## Zr₄Co₂In₄Al (P2/m, No. 10)
ML-DFT-r2SCAN results
33 component of the elastic stiffness tensor in Voigt notation: 173 GPa

## Li₂BSe₄ (P2₁/m, No. 11)
ML-r2SCAN+rVV10 results
33 component of the elastic stiffness tensor in Voigt notation: 60 GPa

## Cr₃In₉Ni₃Bi₂O₂₆ (P1̄, No. 2)
ML-r2SCAN+U results
33 component of the elastic stiffness tensor in Voigt notation: 229 GPa

## Ba₂Ni₂ClF₇ (P2₁/m, No. 11)
ML-r2SCAN+U results
33 component of the elastic stiffness tensor in Voigt notation: 113 GPa